Surrogate-model predictions

With surrogate HSE06, we obtain for Cr on C's site next to N on C's site in diamond an energy lowering upon pairing, Cr_C(+1) + N_C(+1) → Cr_C–N_C(+2) of 0.81 eV. With estimated HSE06, we obtain for a Ca atom occupying a Zr site paired with an extra, interstitial O atom in monoclinic ZrO2 a binding energy, neutral complex from neutral partners of 1.4 eV. Calculations on migration of interstitial silver in HfSiO4 in I41/amd (zircon-type, charge -1) with surrogate r2SCAN yield an activation energy for migration of 0.22 eV. Calculations on one K atom in an interstitial position paired with interstitial F at nearest-neighbour distance in α-quartz SiO2 in P3221 with surrogate HSE06 (remark: shallow levels aren't counted) yield a ε(+1/0) − E_V of 0.93 eV. Calculations on the 1NN complex of the Cu_i defect with substitutional P on the Ge site in diamond-cubic Ge in Fd-3m with surrogate HSE06 yield a E_B (neutral) of 0.12 eV. Calculations on interstitial Bi atoms with charge +3 in SiC (4H) with surrogate r2SCAN yield an energy barrier for diffusion (excluding formation) of 3.51 eV. With surrogate HSE06, we obtain for an extra N atom between lattice sites with the O interstitial as its nearest neighbour in zinc-blende SiGe (an ordered alloy) (remark: shallow levels aren't counted) a E(+1/0) − E_VBM of 0.48 eV. With ML-HSE06, we obtain for a complex of B replacing an Al atom and a Re_Al substitution in wurtzite AlN a fixed-charge binding energy for B_Al(0) + Re_Al(-1) → B_Al–Re_Al(-1) of 0.39 eV. With estimated HSE06, we obtain for Fe substituting for Ga with a single Ti atom replacing Ga as its nearest neighbour in monoclinic Ga2O3 a reaction energy gain for Fe_Ga(+1) + Ti_Ga(+1) → Fe_Ga–Ti_Ga(+2) of -0.23 eV. With ML-HSE06, we obtain for a Ge atom occupying an Al site next to a Mn_Al substitution in rhombohedral LaAlO3 in R-3c (remark: shallow levels aren't counted) a -1/-2 level relative to the VBM of 5.2 eV. With ML-r2SCAN, we obtain for the Cl_N–V_N complex in the +1 charge state in cubic BN a migration barrier of 7.68 eV. With estimated HSE06, we obtain for the Ga_In substitutional defect adjacent to Sr substituting for In in cubic In2O3 a complex binding energy, Ga_In(0) + Sr_In(+1) → Ga_In–Sr_In(+1) of 0.57 eV. Calculations on Y on the Ga sublattice next to one Al atom in place of a host Ga atom in hexagonal GaN with estimated HSE06 yield a binding energy for E_F pinned at the conduction band's bottom of 0.03 eV. With estimated HSE06, we obtain for sulfur at an oxygen site beside nitrogen in place of one oxygen atom in alpha-quartz GeO2 a binding energy of the 0 complex of 0.39 eV. With ML-predicted HSE06, we obtain for La on In's site next to Si on In's site in InGaZnO4 in P2/m (an ordered alloy) a binding energy associated with La_In(0) + Si_In(+1) → La_In–Si_In(+1) of 0.28 eV. Calculations on a Mn_Hf substitution beside lanthanum replacing a hafnium atom in monoclinic HfO2 with ML-estimated HSE06 yield a reaction energy gain for La_Hf(-1) + Mn_Hf(-2) → La_Hf–Mn_Hf(-3) of -0.17 eV. With ML-estimated HSE06, we obtain for a single Na interstitial and an interstitial Li atom on neighbouring sites in zinc-blende AlAs (remark: shallow levels aren't counted) a transition level above valence band (+2/0) of 1.95 eV. With estimated HSE06, we obtain for one As atom in place of a host S atom with the Ag_Zn substitutional defect as its nearest neighbour in zinc-blende ZnS in F-43m a charge-neutral pair binding energy of 0.79 eV. Calculations on the V_O defect paired with substitutional Mo on the La site at nearest-neighbour distance in hexagonal La2O3 with ML-predicted HSE06 yield a binding energy at E_F = mid-gap of 0.23 eV. Calculations on Ca on Ti moving with a neighbouring V_Ti in charge state -6 in TiO2 (anatase) with surrogate r2SCAN yield a long-range migration barrier of 2.13 eV. Calculations on a nearest-neighbor pair of a beryllium atom occupying a silicon site and substitutional beryllium on the silicon sublattice in zircon-type ZrSiO4 with surrogate HSE06 yield a binding energy (positive if they attract) (Fermi level at mid-gap) of -1.28 eV. With ML-predicted HSE06, we obtain for a complex of Re substituting for Hf and one Si atom in place of a host Hf atom at nearest-neighbour separation in HfZrO4 in Pc (an ordered alloy) a fixed-charge binding energy for Re_Hf(-3) + Si_Hf(-2) → Re_Hf–Si_Hf(-5) of -0.54 eV. Calculations on Se on O moving with a neighbouring V_O [+2] in Al2O3 in R-3c (corundum) with ML-r2SCAN yield a rate-limiting migration barrier of 2.72 eV. With ML-HSE06, we obtain for substitutional Mo on the W site adjacent to a single Al atom replacing W in 2H-WSe2 (remark: shallow levels aren't counted) a transition level below conduction band (-1/-2) of 0.86 eV. With estimated HSE06, we obtain for the Mg_Ga-Ti_Ga pair in zinc-blende GaP a neutral binding energy of 1.43 eV. With estimated HSE06, we obtain for the Sn_Sc-Zr_Sc pair in bixbyite Sc2O3 a E_B (neutral) of 1.82 eV. With ML-estimated HSE06, we obtain for the Si_W-Ta_W pair in bulk 2H-WS2 a binding energy (attraction positive) for Si_W(-1) + Ta_W(-1) → Si_W–Ta_W(-2) of -0.47 eV. With ML-estimated HSE06, we obtain for P in place of one In atom beside Mo in place of one In atom in zinc-blende InP an energy lowering upon pairing, Mo_In(+1) + P_In(+2) → Mo_In–P_In(+3) of -0.26 eV. With ML-r2SCAN, we obtain for C_int in charge state +4 in garnet Y3Al5O12 a long-range migration barrier of 1.45 eV. Calculations on the Ga_N-H_i complex in beta-Si3N4 in P63/m with ML-estimated HSE06 yield a binding energy (positive if they attract) (Fermi level at the valence band's top) of -0.74 eV. With surrogate HSE06, we obtain for a missing Si atom next to a N atom at an interstitial site in Si-I (remark: shallow levels aren't counted) an energy of the 0/-1 transition above the valence band top of 0.78 eV. With ML-predicted HSE06, we obtain for Li at a Mo site beside a C_Mo substitution in bulk 2H-MoS2 an association energy for C_Mo(-1) + Li_Mo(-2) → C_Mo–Li_Mo(-3) of 0.64 eV.